These calculated values have been blurred a little, so none is exact.

Q: What is the approximate HSE06 hybrid DFT binding energy (neutral pair from neutral constituents, > 0 is attractive) for F_O-Nb_Hf in baddeleyite-type HfO2? A: 1.6 eV.
Question: For Si_Ga-N_i in wurtzite GaN, what is the trap level Et − Ev (+2/+1) in approximate r2SCAN meta-GGA? Answer: 0.58 eV.
For a system consisting of Mg on Hf's site next to Mg on Hf's site in HfZrO4 (Pc, an ordered alloy) (remark: the host may rearrange around Mg_Hf–Mg_Hf(-2)), the approximate r2SCAN meta-GGA metastable trap level Et − Ev (−2/−3) is about 1.01 eV.
Q: What is the approximate r2SCAN meta-GGA metastable trap level Et − Ev (0/−1) for Si_Hf-H_i in hafnon (HfSiO4)? A: 2.59 eV.
The table lists the approximate r2SCAN meta-GGA highest transition state energy for dopant hopping for V_Sn-mediated Y_Sn diffusion in rutile SnO2 (5- charge state) (remark: r2SCAN's barrier changed by -0.40 eV from the smaller supercell to the larger, so it may not be converged in the cell's size; The guest and the vacancy have formal charges of one sign, so they may repel, and be kept together only by the definition) as 2.0 eV.
The trap level Et − Ev (+1/0) that approximate PBE0 assigns to Al on Hf's site next to F on O's site in HfO2 (Pca21) is about 1.13 eV.
In approximate r2SCAN meta-GGA, the grain boundary segregation energy per defect associated with a Σ3(111) grain boundary in Mo with O at interstitial sites 1 and 3 (2-fold supercell) is -1.84 eV.
Property: E(d = 4.4 Å) − E(nearest pair) for q = 0 (lowest found); system: N_O-Ta_Zr in monoclinic ZrO2; approximate r2SCAN meta-GGA value: 0.20 eV.
Note on substitutional Sn on the Ge site at the GaAs/Ge(110) interface (2D concentration of 1.46×10¹⁴ atoms per cm²): segregation energy relative to bulk germanium with approximate HSE06 hybrid DFT is -0.13 eV.
If you need the grain boundary segregation energy per defect for the Ru (10-12) GB with V_Ru (loose site), approximate HSE06 (Ansatz, on a learned potential's structure, coarse mesh) gives -0.25 eV.
The entry for C_O-F_i in monoclinic ZrO2 (No. 14) (remark: C_O–F_i(+2) can rearrange into a lower defect; C_O–F_i(0) can rearrange into a lower defect; the host may rearrange around C_O–F_i(0); C_O–F_i can rearrange into a lower defect) records the approximate HSE06 hybrid DFT trap level Et − Ev (+2/0) as about 2.80 eV.
Approximate r²SCAN with HSE06 band edges puts the barrier height ΦBp for the TiIr3/Si(111) contact (remark: this method failed its lab check) at 0.6 eV.
The approximate r2SCAN meta-GGA data give the trap level Et − Ev (+1/0) for Mg_Si-Ti_Si in beta-Si3N4 (remark: the host may rearrange around Mg_Si–Ti_Si(+1)) as -0.1 eV.
Turning to the ScGa/O-terminated diamond(001) contact (remark: this method failed its lab check), the approximate r²SCAN with HSE06 band edges barrier height ΦBp amounts to 2.19 eV.
